These calculated values have been blurred a little, so none is exact

The first-neighbour pair formed by Sr at a site normally held by Hf and one N atom in place of a host O atom in monoclinic HfO2 was studied in approximate HSE06, where its binding energy associated with N_O(-1) + Sr_Hf(-2) → N_O–Sr_Hf(-3) equals -1.33 eV. Within approximate HSE06, the Ge_Si-F_i pair in α-quartz SiO2 (remark: Ge_Si–F_i can rearrange into a lower defect; F_i can rearrange into a lower defect) is found to have a pair binding energy at total charge -1 of 0.29 eV.